Estimated by a model fitted to DFT

* rutile GeO₂, Nb incorporated on the Ge sublattice adjacent to a Co interstitial: ML-hybrid DFT (HSE06) (remark: shallow levels aren't counted) (+3/+2) level's depth below the conduction band minimum 1.89 eV
* zinc-blende GaP (space group F-43m), interstitial Fe next to interstitial Na: ML-hybrid DFT (HSE06) (remark: shallow levels aren't counted) (+2/+1) level's depth below the conduction band minimum 1.5 eV
* diamond (C), O on a lattice site adjacent to a Ni interstitial: ML-predicted hybrid DFT (HSE06) (remark: shallow levels aren't counted) (0/-1) level's depth below the conduction band minimum 1.87 eV
* cubic AlAs, Ca incorporated on the Al sublattice adjacent to Li incorporated on the Al sublattice: ML-hybrid DFT (HSE06) (remark: shallow levels aren't counted) (-2/-3) level's depth below the conduction band minimum 0.78 eV
* wurtzite GaN (space group P6₃mc), Mo incorporated on the Ga sublattice adjacent to Zn incorporated on the Ga sublattice: ML-hybrid DFT (HSE06) (remark: shallow levels aren't counted) (0/-1) level's depth below the conduction band minimum 0.22 eV
* diamond cubic Si (space group Fd-3m), Au on Si's site next to Au on Si's site: ML-predicted hybrid DFT (HSE06) (remark: shallow levels aren't counted) (0/-1) level's depth below the conduction band minimum 0.47 eV
* hexagonal La₂O₃ (space group P3̄m1), Ag incorporated on the La sublattice adjacent to a F interstitial: ML-estimated hybrid DFT (HSE06) (remark: shallow levels aren't counted) donor ionization energy (+1/0) 4.94 eV
* cubic CaF₂ (space group Fm3̄m), Ge incorporated on the Ca sublattice adjacent to Y incorporated on the Ca sublattice: ML-estimated hybrid DFT (HSE06) (remark: shallow levels aren't counted) (-1/-3) level's depth below the conduction band minimum 0.49 eV
* ZB InP, Al incorporated on the In sublattice adjacent to Ga incorporated on the P sublattice: surrogate hybrid DFT (HSE06) (remark: shallow levels aren't counted) (+4/+2) level's depth below the conduction band minimum 1.29 eV
* baddeleyite (ZrO₂), Na incorporated on the Zr sublattice adjacent to a F interstitial: ML-estimated hybrid DFT (HSE06) (remark: shallow levels aren't counted) (-1/-2) level's depth below the conduction band minimum 3.95 eV
* monoclinic ZrHfO₄ (space group Pc), Lu incorporated on the Zr sublattice adjacent to Y incorporated on the Hf sublattice, atomically ordered alloy: ML-hybrid DFT (HSE06) (remark: shallow levels aren't counted) (+2/+1) level's depth below the conduction band minimum 5.18 eV
* wurtzite AlN, Sc incorporated on the Al sublattice adjacent to a C interstitial: ML-predicted hybrid DFT (HSE06) (remark: shallow levels aren't counted) (0/-1) level's depth below the conduction band minimum 2.16 eV
* 2H-WSe2 (space group P63/mmc), Ag on W's site next to Si on Se's site: ML-hybrid DFT (HSE06) (remark: shallow levels aren't counted) (0/-1) level's depth below the conduction band minimum 0.88 eV
* α-Al2O3 (space group R-3c), Fe on Al's site next to Si on Al's site: ML-predicted hybrid DFT (HSE06) (remark: shallow levels aren't counted) (-1/-2) level's depth below the conduction band minimum 0.96 eV
* zinc-blende GaAs (space group F-43m), N on As's site next to Re on Ga's site: ML-estimated hybrid DFT (HSE06) (remark: shallow levels aren't counted) donor ionization energy (+1/0) 0.88 eV
* rutile (TiO₂), Nb incorporated on the Ti sublattice adjacent to Si incorporated on the Ti sublattice: ML-hybrid DFT (HSE06) (remark: shallow levels aren't counted) donor ionization energy (+1/0) 0.19 eV